Bi2Ti2O5S2 (P21) was studied in ML-r2SCAN, where its r2SCAN high-frequency relative permittivity equals 7.84.
a solid solution of nitrogen in copper at a temperature of 400 K was studied in ML-r2SCAN, where its ΔG_seg at grain boundaries equals -0.68 eV.
Within ML-r2SCAN, a dilute Ir solute in Al (Im-3m) is found to have a heat of solution with respect to the pure elemental solute of -2.28 eV.
The (1 0 2) facet of tetragonal HgMgS4Zn2 (I-42m) was studied in ML-r²SCAN+rVV10, where its γ_surf equals 0.62 J/m^2.
tetragonal AsGaIn2La (P4/nmm) was studied in ML-r2SCAN, where its K_0 equals 59 GPa.
Within ML-HSE06, GeOCl2 (Pnna) is found to have an estimated band gap E_g of 5.58 eV.
Within ML-r²SCAN+rVV10, Ca8As3PI4 (R-3m) is found to have a conduction-band effective mass of 0.47 m₀.
amorphous Hf77B23 oxide was studied in ML-r²SCAN+rVV10 (remark: a learned potential made the glass), where its modulus of elasticity in tension equals 133 GPa.
A dilute Ir solute in Mo (Im-3m) was studied in ML-r2SCAN, where its heat of solution with respect to the pure elemental solute equals 0.34 eV.
Within ML-r2SCAN, LaTe/SiGe(001) is found to have a specific interface energy γ_i of 0.50 J/m^2.
Within ML-RPBE, the (010) surface of CaMgTa2N2O4 (P21/c) is found to have a ΔE_CH3* (RPBE) of 1.11 eV.
Within ML-HSE06, the (001) surface of Sb2SiO5 (P21/c) (from the bulk band edges) is found to have an ionisation energy of 6.38 eV.
a-Si0.48Te0.43Bi0.09O1.955 was studied in ML-r²SCAN with HSE06's shift (remark: a learned potential made the glass; this method failed a lab check), where its estimated optical band gap (Tauc) equals 3.88 eV.
Within ML-r²SCAN+U, TbBaFe2O6 (P1) is found to have an effective mass of a hole (m*_h) of 0.80 m₀.
Within ML-HSE06, an aluminum substitutional on hafnium in trigonal rubidium hexafluorohafnate(IV) (P-3m1) (remark: further charges may be stable) is found to have a (0/−1) CTL above the VBM of 2.16 eV.
A neutral S vacancy in Ba2Cu2ZnO2S2 (I4/mmm) (S-rich) was studied in ML-r2SCAN, where its E_f equals 3.16 eV.
Interstitial Si in SrMgSi (Pnma) was studied in ML-HSE06 (remark: further charges may be stable), where its (+1/0) CTL above the VBM equals 0.25 eV.
Within ML-r2SCAN, cubic AlHY3 (Pm-3m) is found to have a modulus of elasticity in shear of 42.7 GPa.
Within ML-r2SCAN, a-Si0.8Al0.2O1.9 (remark: a learned potential made the glass) is found to have an estimated band gap (tail states included) of 4.99 eV.
Within ML-r²SCAN with HSE06's shift, a-Hf0.63Nb0.31Zr0.06O2.155 (remark: a learned potential made the glass; this method failed a lab check) is found to have an estimated optical band gap (Tauc) of 4.36 eV.
Within ML-r2SCAN, the (0 1 0) facet of orthorhombic Ba6Cu3Sb (Amm2) is found to have a work function of 2.33 eV.
Within ML-r2SCAN, the (0 1 1) facet of orthorhombic B2F11H14Li3Zr (Pmma) is found to have an ionisation energy of 5.84 eV.
Within ML-r2SCAN, the (1 0 0) facet of orthorhombic CaMgO12Ta4 (Cmmm) is found to have a γ_surf of 1.11 J/m^2.
hexagonal ErLiSn (P6_3mc) was studied in ML-r2SCAN, where its modulus of elasticity in shear equals 46.0 GPa.
monoclinic Cu9La6SiSn2 (P2/m) was studied in ML-r2SCAN, where its estimated band gap E_g equals 0.00 eV.
Within ML-r²SCAN+rVV10 with HSE06 band edges, a Pt3Ge(112) (I4/mcm) contact on AlN(10-10) (P6_3mc), coincidence cell 2 (remark: this method failed a lab check) is found to have a Schottky barrier to the conduction band of 3.36 eV.
Within ML-r²SCAN+rVV10, triclinic Cl8H2KV (P-1) is found to have a conduction-band effective mass of 5.1 m₀.
Cu3Au(111) on NaCl(110) (rock salt structure) was studied in ML-r²SCAN+rVV10 (remark: this method failed a lab check), where its interfacial cleavage energy equals 0.51 J/m^2.
Within ML-r²SCAN+rVV10, a-Ba0.41Hf0.36Si0.23O1.59 (remark: a learned potential made the glass) is found to have a mass per unit volume of 5.97 g/cm^3.
Within ML-r2SCAN, the (1 0 0) facet of tetragonal AlMg3Ru5Si4 (I4mm) is found to have a work function of 4.31 eV.
Within ML-r²SCAN with HSE06 band edges, a titanium substitutional on tungsten in rhombohedral O12Sb6W (R-3) (under the most favorable growth conditions for the defect) (remark: further charges may be stable) is found to have a midgap formation energy of 0.81 eV.
a-Ge0.03Te0.79S0.18 was studied in ML-r²SCAN with HSE06's shift (remark: a learned potential made the glass; this method failed a lab check), where its estimated optical band gap (Tauc) equals 0.55 eV.